Estimates, from a fitted model

Recall that the ML-estimated energy gap of AlH₂NF₂ is 8.25 eV.
Note that the room-temperature ML-estimated band gap of La1.3Sc0.7O3 is 5.96 eV.
props['Ba8Gd3In3S17']['ML-estimated energy gap'] = '2.79 eV'
Figure 3. Structure of Gd3WBr3O6, whose ML-estimated bandgap is 3.50 electron volts.
Rb₁.₈₄Na₀.₁₆Sn₂Hg₃S₈, ML-estimated band gap energy: 2.53 eV (RT)
Cu₀.₀₅In₁.₉Se₂.₉₅ has an ML-estimated bandgap of 1.57 electron volts.
As a reference point, CaW₀.₉₂Mo₀.₀₈O₄ has an ML-estimated bandgap of 4.22 eV.
-- ML-estimated band gap of Zr₀.₉₂Ti₀.₀₈W₂O₈ is 3.76 electron volts